Crystal; Space group; Functional; Static refractive index n(0)
C12H14N2O3As; P3m1, no. 156; ML-r2SCAN+rVV10 shifted to the HSE06 gap; 1.8
GePd7CF15; Pbcm, no. 57; ML-r2SCAN+rVV10 shifted to the HSE06 gap; 2.0
CaGe(AlO3)2; R-3, no. 148; ML-r2SCAN shifted to the HSE06 gap; 1.7
ZnCd2(PO4)2; P-1, no. 2; ML-r2SCAN shifted to the HSE06 gap; 1.7
Rb2PaS5Br; I4mm, no. 107; ML-r2SCAN+rVV10 shifted to the HSE06 gap; 2.1
Sr6N2Te3; R-3c, no. 167; ML-r2SCAN+rVV10 shifted to the HSE06 gap; 2.4
RbFeP3O9; P1, no. 1; ML-r2SCAN+U shifted to the HSE06 gap; 1.57
MgZnPtO4; Imma, no. 74; ML-r2SCAN shifted to the HSE06 gap; 2.1
K2Li2CeSe4; C2/m, no. 12; ML-r2SCAN+rVV10 shifted to the HSE06 gap; 2.3
Ba(OH)Br; Pnma, no. 62; ML-r2SCAN shifted to the HSE06 gap + spin-orbit coupling; 1.8
SrGaSbO5; C2/c, no. 15; ML-r2SCAN shifted to the HSE06 gap; 1.8
Y4(Te4O10)(SO4)4; P-1, no. 2; ML-r2SCAN shifted to the HSE06 gap; 1.8